Estimates, from a fitted model

# ML-estimated volume per atom [Å³]; ML-estimated melting temperature T_m [K]; ML-estimated Young modulus [GPa]; ML-estimated Debye characteristic temperature [K]; ML-estimated bulk modulus [GPa]
hexagonal TiCu2 (space group P63/mmc, no. 194) = 13.35, 1300, 140, 371, 130
ordered K0.5Na0.5F = 15.63, 1100, 55, 396, 39
MnCuHg2 = 17.03, 860, 65, 173, 80
(NTl4)2TiCl6 = 26.8, 650, 23, 120, 24
CuH5IBr = 16.53, 380, 16, 168, 12
Mo2Se6O21 = 14.33, 630, 45, 270, 28
Cs4Cd2PdF12 = 18.59, 1000, 44, 219, 37
GaHg = 20.9, 310, 21, 107, 45
Te3W2Se4Br8O2 = 28.9, 530, 22, 133, 16
BaZnAs2 = 25.3, 1400, 76, 258, 50
InRe2Si9O9 = 15.15, 1500, 140, 435, 110
Mg2VO(PO4)2 = 12.40, 1500, 100, 507, 76
Na2H6PtO5.82Te0.18 = 9.54, 730, 54, 353, 40
SiFeNiO4 = 10.37, 1600, 160, 545, 150
BaPd4Au = 19.26, 1700, 120, 244, 110
monoclinic CuCl3S2 (space group P21/c, no. 14) = 24.3, 350, 18, 182, 13
Ta2Al2ZnTe2F14 = 16.38, 910, 50, 252, 36
Li2.79Zr2.86O1.21 = 15.70, 1500, 120, 395, 90
Li2MgZrF8 = 11.06, 1100, 100, 493, 68
Ni2P2S7N9H15 = 12.10, 490, 24, 296, 18
platinum diiodide = 32.3, 800, 27, 120, 22
Mg3NPb = 17.16, 1300, 110, 337, 70
Ag17P2 = 17.08, 1100, 76, 197, 90
BaCuO = 20.7, 1400, 65, 247, 59